Machine-learning estimates, not calculations

Compound	Method	Remark	Ideal work of separation [J/m2]
NiSb(101̄0)/rhombohedral CuAlO₂(011̄2) interface	ML-r2SCAN+rVV10	this method failed a lab check: work of separation	0.5
Ag(110)/Pt₂Si₃(0001) interface	ML-r2SCAN+rVV10	-	2
Fm-3m LaSe(100) on R-3m RbSmSe2(10-11)	ML-r2SCAN+rVV10	this method failed a lab check: work of separation	0.6
Ru(101̄1)/FeSn(202̄1) interface	ML-r2SCAN+rVV10	-	4
Im-3m Ta(110) on P4/mbm Mo3B2(110)	ML-r2SCAN+rVV10	-	5.7
SnF₄(001)/Cu₃VSe₄(100) interface	ML-r2SCAN+rVV10	-	0.5
Tl(0001) on YSi(010)	ML-r2SCAN+rVV10	this method has passed no lab check, and failed one on pairs that react	1.3
Ni₂Ge(101)/Co₂FeSi(110) interface	ML-r2SCAN+rVV10	-	3.7
P63/mcm Hf5Si3(10-10) on Pnma MoO3(100)	ML-r2SCAN+rVV10	this method failed a lab check: work of separation	4
Os(101̄1)/TiAl(001) interface	ML-r2SCAN+rVV10	-	6.6
K(110) on SrO(110)	ML-r2SCAN+rVV10	this method failed a lab check: a work of adhesion's change between two substrates	0.8
TaRu(110)/Zr₃Al₃C₅(0001) interface	ML-r2SCAN+rVV10	-	3.5
MgS(100)/GeSe(100) interface	ML-r2SCAN+rVV10	-	0.4
cubic GaN(110)/OsSb₂(110) interface	ML-r2SCAN+rVV10	-	1.7
Co₂Si(100)/PdCu₃(110) interface	ML-r2SCAN+rVV10	-	4.1
LaCuO₃(101̄4)/cubic Pr₂O₃(110) interface	ML-r2SCAN+rVV10	this method failed a lab check: work of separation	2.6